According to ML-RPBE, the (100) surface of Ba3SiN3 (Cc) has an adsorption energy of N by RPBE of 0.30 eV.
At the ML-r2SCAN+rVV10 level, monolayer InSe on IrO2(110) shows a unrelaxed work of separation of 0.65 J/m².
According to ML-r²SCAN, a (20-1) slab of monoclinic SrIr₃Bi₂ (C2/m, #12) has a work function of 3.10 eV.
At the ML-r2SCAN+rVV10 level, rhombohedral PuSnI₆ (R-3, #148) shows a mean electron effective mass of 6.0 electron masses.
At the ML-r²SCAN level, cubic LaRhS (F-43m, #216) shows a hole mass of 0.58 m_e.
According to ML-HSE06 with spin–orbit coupling, MgS/Al0.5Ga0.5As on GaAs(001) (remark: this method failed a lab check) has a hole barrier from the first layer into the second of -2.31 eV.
According to ML-HSE, rhombohedral ZnInAsS (R3m, #160) has an electronic permittivity of 7.67.
At the ML-r2SCAN+rVV10 with HSE06 band edges level, a PtCoO₂(0001) [R-3m] contact to CaCd₂As₂(0001) [P-3m1], coincidence cell 2 (remark: this method failed a lab check) shows an electron barrier of 0.14 eV.
According to ML-r²SCAN, trigonal Cu₃PSe₃S (P-3m1, #164) has a bulk modulus of 70 GPa.
At the ML-r2SCAN+rVV10 level, non-crystalline (BaO)₀.₄₆₇(Al₂O₃)₀.₁₈(La₂O₃)₀.₁₅₃(ZrO₂)₀.₂ (remark: a learned potential made the glass) shows a density of 5.09 g/cm³.
According to ML-r²SCAN, a Ti₃Pt/a-ZrO₂ stack (remark: a learned potential made the glass; this method failed a lab check) has an effective work function of 3.78 eV.
According to ML-r²SCAN, a (123) slab of orthorhombic Ti₆RhGa₅ (Immm, #71) has a work function of 4.37 eV.